Surrogate-model predictions

{"formula": "hexagonal La2O3", "sg": "P-3m1", "case": "Ta on La's site next to interstitial O", "xc": "ML-estimated hybrid DFT (HSE06)", "Eb (isolated defects minus complex) for neutral pair from neutral constituents [eV]": 5.41}
{"formula": "GaN (gallium(III) nitride)", "case": "Mn in an interstitial position neighboring a Li atom occupying a Ga lattice site", "xc": "estimated hybrid DFT (HSE06)", "Eb (isolated defects minus complex) for neutral pair from neutral constituents [eV]": 5.58}